# ML estimates for materials that may not exist (not calculations)

ML-r²SCAN run on magnesium in copper at 600 K finished: segregation free energy at grain boundaries (ΔF_seg) = -0.5 eV
ML-r²SCAN run on cadmium in gold at 600 K finished: segregation free energy at grain boundaries (ΔF_seg) = -0.2 eV
ML-r²SCAN run on P in Al at 850 K finished: segregation free energy at grain boundaries (ΔF_seg) = -0.6 eV
ML-r²SCAN run on Se in hcp Co at 450 K finished: segregation free energy at grain boundaries (ΔF_seg) = -0.7 eV
ML-r²SCAN run on iridium in molybdenum at 800 K finished: segregation free energy at grain boundaries (ΔF_seg) = -1.2 eV
ML-r²SCAN run on iridium in platinum at 500 K finished: segregation free energy at grain boundaries (ΔF_seg) = 0.0 eV
ML-r²SCAN run on Ge solute in hcp Co at 450 K finished: segregation free energy at grain boundaries (ΔF_seg) = -0.3 eV
ML-r²SCAN run on ruthenium in gold at 450 K finished: segregation free energy at grain boundaries (ΔF_seg) = -0.1 eV
ML-r²SCAN run on potassium in molybdenum at 500 K finished: segregation free energy at grain boundaries (ΔF_seg) = -2.3 eV
ML-r²SCAN run on phosphorus in copper at 650 K finished: segregation free energy at grain boundaries (ΔF_seg) = -0.9 eV
ML-r²SCAN run on rhenium in aluminum at 700 K finished: segregation free energy at grain boundaries (ΔF_seg) = -0.3 eV
ML-r²SCAN run on Ir in Al at 900 K finished: segregation free energy at grain boundaries (ΔF_seg) = -0.6 eV
ML-r²SCAN run on Ru in Al at 800 K finished: segregation free energy at grain boundaries (ΔF_seg) = -0.5 eV
ML-r²SCAN run on bromine in copper at 550 K finished: segregation free energy at grain boundaries (ΔF_seg) = -1.1 eV
ML-r²SCAN run on N in Pt at 900 K finished: segregation free energy at grain boundaries (ΔF_seg) = -0.3 eV
ML-r²SCAN run on thallium in nickel at 800 K finished: segregation free energy at grain boundaries (ΔF_seg) = -1.0 eV
ML-r²SCAN run on Ge solute in hcp Co at 550 K finished: segregation free energy at grain boundaries (ΔF_seg) = -0.3 eV
ML-r²SCAN run on manganese in tungsten at 650 K finished: segregation free energy at grain boundaries (ΔF_seg) = -0.6 eV
ML-r²SCAN run on tungsten in aluminum at 750 K finished: segregation free energy at grain boundaries (ΔF_seg) = -0.3 eV
ML-r²SCAN run on palladium in gold at 900 K finished: segregation free energy at grain boundaries (ΔF_seg) = -0.1 eV
ML-r²SCAN run on bismuth in nickel at 500 K finished: segregation free energy at grain boundaries (ΔF_seg) = -1.2 eV
ML-r²SCAN run on arsenic in iridium at 850 K finished: segregation free energy at grain boundaries (ΔF_seg) = -1.1 eV
ML-r²SCAN run on tin in cobalt at 700 K finished: segregation free energy at grain boundaries (ΔF_seg) = -0.6 eV
ML-r²SCAN run on thallium in copper at 450 K finished: segregation free energy at grain boundaries (ΔF_seg) = -0.8 eV
ML-r²SCAN run on magnesium in silver at 600 K finished: segregation free energy at grain boundaries (ΔF_seg) = -0.1 eV
ML-r²SCAN run on oxygen in aluminum at 650 K finished: segregation free energy at grain boundaries (ΔF_seg) = -0.3 eV
ML-r²SCAN run on Ge in hcp Co at 800 K finished: segregation free energy at grain boundaries (ΔF_seg) = -0.3 eV
ML-r²SCAN run on fluorine in titanium at 650 K finished: segregation free energy at grain boundaries (ΔF_seg) = -0.2 eV
ML-r²SCAN run on scandium in aluminum at 550 K finished: segregation free energy at grain boundaries (ΔF_seg) = -0.4 eV
ML-r²SCAN run on gallium in copper at 450 K finished: segregation free energy at grain boundaries (ΔF_seg) = -0.2 eV
ML-r²SCAN run on barium in copper at 700 K finished: segregation free energy at grain boundaries (ΔF_seg) = -2.3 eV
ML-r²SCAN run on yttrium in nickel at 550 K finished: segregation free energy at grain boundaries (ΔF_seg) = -1.7 eV